Correction: the ML-estimated energy gap of Tl4Sr0.01Pb0.99Se3 is 0.08 eV.

Right, the ML-estimated Debye temperature of BaPb₅ is 123 K.

The ML-estimated energy gap shown by EuGaInTe₄ (No. 125) is 1.2 eV.

Nominal ML-estimated E_g of Li₁.₉Na₀.₁CaV₄O₁₂: 2.96 eV

In SnBi2Te2Cl4, ML-estimated lattice contribution to the thermal conductivity is 0.454 W/(m K).

In addition, the ML-estimated atomic volume of K₀.₉₂Tl₀.₀₈Li₃B₄O₈ [No. 148] is 10.40 Å³.

Under ambient conditions, Ni₀.₁₅Zn₀.₈₅O has an ML-estimated bulk modulus of 167 GPa.

Caption: DyMgIr unit cell. ML-estimated incompressibility: 100 GPa.

The ML-estimated energy gap associated with BaCe₀.₉Y₀.₁O₃ is 4.03 eV.

Hint: Mg₀.₉₅Ni₀.₀₅O (space group No. 225) has an ML-estimated hardness of 549 HV.

Room-temperature ML-estimated band gap of Nd₃BMoO₉: 3.5 eV

La₂Te₃O₁₂ has an ML-estimated bulk modulus that is 103 GPa.

Update: Bi2Te9O12 (Pm-3) ML-estimated bandgap is 1.58 eV.

Property summary for YbH3SO5: ML-estimated formation enthalpy, -1.9 eV/atom.

Figure 3. Structure of Ge₀.₉₇Fe₀.₀₃O₂ (No. 136), whose ML-estimated formation enthalpy is -1.99 eV per atom.

The ML-estimated lattice parameter a of SmMn₂Au₁.₀₅Ge₀.₉₅ (space group No. 139) lies near 4.292 Å.